| Formula | Space group | Case | Theory | Remark | Result |
|---|---|---|---|---|---|
| amorphous Si0.63Mg0.37O1.31N0.213 | - | - | ML-r²SCAN | a learned potential made the glass | estimated E_gap (incl. tail states) 3.64 eV |
| BaSi6 on ZnSe(001) | - | - | ML-r2SCAN with HSE06 band edges | this method failed a lab check | electron barrier height 0.57 eV |
| Ni4P4Sr3 | Immm, #71 | - | ML-r2SCAN+rVV10 | - | E_f -0.89 eV/atom |
| CaGdKO3 | C2/c, #15 | - | ML-r2SCAN0 | without LO-TO splitting | maximum zone-center phonon frequency (no LO-TO splitting) 545 cm^-1 |
| Be16C7P32Si8W | P-1, #2 | - | ML-r²SCAN | - | estimated E_gap 0.47 eV |
| AlLu2O6P | Cm, #8 | - | ML-r²SCAN | - | bulk modulus B_0 139 GPa |
| NiAl(110)/PtSe2 monolayer contact | - | - | ML-r2SCAN+rVV10 | - | work of separation without relaxation 1.09 J m⁻² |
| Hf2Ti5 | R-3m, #166 | - | ML-HSE | - | estimated E_gap 0.00 eV |
| amorphous Sn73Mo17Zn10 oxide | - | - | ML-r²SCAN | a learned potential made the glass | DC dielectric constant 14.9 |
| Cl5Gd3O6Si2 | P1, #1 | - | ML-r²SCAN | - | electron effective mass 48 m₀ |
| indium orthoniobate | P2/c, #13 | indium self-interstitial | ML-r2SCAN with HSE06 band edges | further charges may be stable | E(0/-1) - E_VBM 4.23 eV |
| Ta with K in solid solution (600 K) | - | - | ML-r²SCAN | - | free energy of grain boundary segregation -1.77 eV |